Compound, Symmetry, System, Method, Remark, Transition level above valence band (0/-1) [eV]
Se (selenium), "P3_121, #152", substitutional As impurity, ML-r2SCAN+rVV10 with HSE06 band edges, further charges may be stable, 0.53
Nb2Te9, "P-1, #2", Pd-for-Te substitution, ML-r2SCAN with HSE06 band edges, further charges may be stable, 0.52
MoAg6S2O12, "Pnnm, #58", O-site vacancy, ML-r2SCAN with HSE06 band edges, further charges may be stable, 2.03
La6CoGe2S14, I4/mcm, Ge vacancy, ML-r2SCAN+rVV10 with HSE06 band edges, further charges may be stable, 1.32
In2Ba3O6, "I4/mmm, #139", La-for-Ba substitution, ML-r2SCAN with HSE06 band edges, further charges may be stable, 2.54
Cd2SO6H2, "C2/c, #15", N-for-O substitution, ML-r2SCAN with HSE06 band edges, further charges may be stable, 2.36
Bi3InO6, Cmc21, Co on Bi's site, ML-r2SCAN with HSE06 band edges, further charges may be stable, 1.73
Te2S3O3, "P1, #1", Sb-for-Te substitution, ML-DFT-HSE06, further charges may be stable, 0.64